orthorhombic Ti3MoIn2 [Cmmm, no. 65] by ML-r2SCAN meta-GGA -> elastic modulus c11 221 GPa
monoclinic Zr3MoN6 [P2_1, no. 4] by ML-r2SCAN meta-GGA -> c-axis hole mass mh,c 1.73 mₑ
orthorhombic Rb3InSb2 [Ibam, no. 72] by ML-r²SCAN+rVV10 shifted to the HSE06 gap -> α_direct at λ = 589 nm 14.4 per μm
monoclinic Bi2Te4O11 [P2/c, no. 13] by ML-r²SCAN shifted to the HSE06 gap -> α_direct at λ = 589 nm 0.0 per μm
trigonal Sr6P3HI2 [P-3m1, no. 164] by ML-r²SCAN shifted to the HSE06 gap -> optical absorption edge at 10 μm⁻¹ (direct transitions only) 2.85 eV
triclinic K3Ga4Au3C9 [P1, no. 1] by ML-HSE06 hybrid DFT -> RI 2.52
orthorhombic RbNpTeO6 [Imma, no. 74] by ML-r2SCAN meta-GGA -> r²SCAN energy gap without spin-orbit interaction 0.94 eV
tetragonal ScIrAu2 [P4/mmm, no. 123] by ML-r2SCAN meta-GGA -> cohesive energy 5.17 eV/atom